Estimates for ideal, clean interfaces

At the ML-r2SCAN+rVV10 level, Ba<sub>4</sub>As<sub>2</sub>O(001) with a Nb<sub>3</sub>Al<sub>2</sub>C(100) overlayer (remark: this method failed a lab check: work of separation) shows an ideal work of separation (W<sub>sep</sub>) of 1.9 J/m².
At the ML-r2SCAN+rVV10 level, Ta(110) on ZrSi(210) (FeB structure) (remark: this method has passed no lab check, and failed one on pairs that react) shows a separation work of 3.7 J/m².
According to ML-r2SCAN+rVV10, LuIr<sub>2</sub>(100) with a Ru<sub>7</sub>B<sub>3</sub>(0001) overlayer has an ideal work of separation (W<sub>sep</sub>) of 4.1 J/m².
According to ML-r2SCAN+rVV10, Cr(110) on HfGeO4(112) (scheelite structure) (remark: this method failed a lab check: a work of adhesion's change between two substrates) has a separation work of 2.8 J/m².
According to ML-r2SCAN+rVV10, tungsten carbide (10-10) with a ditungsten boride (211) overlayer has an ideal work of separation (W<sub>sep</sub>) of 5.4 J/m².
According to ML-r2SCAN+rVV10, the lead(001)/magnesium titanate (0001) (ilmenite type) interface (remark: this method failed a lab check: a work of adhesion's change between two substrates) has a separation work of 0.5 J/m².
According to ML-r2SCAN+rVV10, neodymium oxychloride (001) with a diniobium carbide (011) overlayer (remark: this method failed a lab check: work of separation) has an ideal work of separation (W<sub>sep</sub>) of 0.8 J/m².
According to ML-r2SCAN+rVV10, Ti<sub>3</sub>Se<sub>4</sub>(10-10) with a PdCoO<sub>2</sub>(01-15) overlayer has an ideal work of separation (W<sub>sep</sub>) of 2.3 J/m².
At the ML-r2SCAN+rVV10 level, ditantalum nitride (10-10) with a Pd<sub>5</sub>B<sub>2</sub>(100) overlayer shows an ideal work of separation (W<sub>sep</sub>) of 4.2 J/m².
At the ML-r2SCAN+rVV10 level, the copper(001)/germanium dioxide (0001) (quartz structure) interface (remark: this method failed a lab check: a work of adhesion's change between two substrates) shows a separation work of 0.5 J/m².
According to ML-r2SCAN+rVV10, BaMoO<sub>3</sub>(100) with a zirconium monosilicide (010) overlayer has an ideal work of separation (W<sub>sep</sub>) of 1.8 J/m².
At the ML-r2SCAN+rVV10 level, potassium(111) with a copper germanium telluride (101) overlayer shows an ideal work of separation (W<sub>sep</sub>) of 1 J/m².
At the ML-r2SCAN+rVV10 level, magnesium(0001) with a BaAg<sub>5</sub>(0001) overlayer shows an ideal work of separation (W<sub>sep</sub>) of 1.8 J/m².
According to ML-r2SCAN+rVV10, the hafnium(0001)/aluminum phosphate (10−12) (berlinite type) interface (remark: this method failed a lab check: a work of adhesion's change between two substrates) has a separation work of 1.9 J/m².
At the ML-r2SCAN+rVV10 level, BaCu<sub>2</sub>Se<sub>2</sub>(100) with a ZrGeTe<sub>4</sub>(010) overlayer shows an ideal work of separation (W<sub>sep</sub>) of 0.7 J/m².
According to ML-r2SCAN+rVV10, P4/mmm NbIr(110) on Pm-3m MgPd(111) has an ideal work of separation (W<sub>sep</sub>) of 3.3 J/m².